Task: estimate the ML-r2SCAN result for As2Te2O9 in R-3c.
Answer: bulk modulus K 103 GPa